Properties predicted by machine learning for real and hypothetical materials.

1. hexagonal CuNbSe2 [P63mc]: ML-r2SCAN+rVV10 vibrational contribution to the free energy at 100 K 29 meV/atom
2. triclinic Ag2GaGdSe4 [P-1]: ML-r2SCAN+rVV10 vibrational contribution to the free energy at 100 K 13 meV/atom
3. monoclinic C6KLi3O12Sn [C2/c]: ML-r2SCAN+U vibrational contribution to the free energy at 100 K 104 meV/atom
4. KBO2 [P21/c]: ML-DFT (r2SCAN) vibrational contribution to the free energy at 100 K 92 meV/atom
5. RbSiAsS4 [P21/m]: ML-r2SCAN+rVV10 vibrational contribution to the free energy at 100 K 36 meV/atom
6. RbKTa2Te2O12 [Imm2]: ML-DFT (r2SCAN) vibrational contribution to the free energy at 100 K 65 meV/atom
7. rhombohedral BaCa2Se12Sr9 [R3m]: ML-r2SCAN+rVV10 vibrational contribution to the free energy at 100 K 17 meV/atom
8. orthorhombic Cl3LiRb2 [Pnma]: ML-r2SCAN+rVV10 vibrational contribution to the free energy at 100 K 20 meV/atom